Within ML-r2SCAN, the (111) surface of cubic Pt<sub>3</sub>Si<sub>7</sub> in Im-3m is found to have a work function φ of 4.62 eV.